Surrogate-model predictions

Crystal, Method, Remark, Work per unit area to separate the interface into two free surfaces [J/m²]
ZrTe2 (0001) on a Ta3N5 (001) substrate, surrogate r2SCAN+rVV10, this method failed a lab check: work of separation, 0.6
Tm (10-10) on a K2SnCl6 (100) substrate, surrogate r2SCAN+rVV10, this method failed a lab check: work of separation, 1.4